Surrogate-model predictions

I4/mmm HfH2(101) on I4/mmm Bi2O2Se(112) by ML-estimated r2SCAN+rVV10 (remark: this method failed a lab check: work of separation) → work of separation 1.3 J/m²
P-6m2 MoP(10-11) on Fd-3m HfMo2(110) by ML-estimated r2SCAN+rVV10 → work of separation 4.5 J/m²